Surrogate-model predictions

Within estimated r2SCAN, the C_O-V_O pair in the 0 charge state in bixbyite In2O3 is found to have a migration barrier of 1.98 eV.